Estimates, from a fitted model

# ML-estimated band gap energy [electronvolts]
monoclinic VCrCa2O6 (space group P21/c) 1.60
Mg2As1.7N0.3O7 5.18
Cs0.95Rb0.05HoZnSe3 2.51
Ba2CoAg2Se1.9S0.1O2 1.48
Er0.94Mn0.06Ni0.96Sb 0.20
Y2Tb6Ba3P4S25 2.80
thulium niobate 4.89
CdLaRbS3 3.24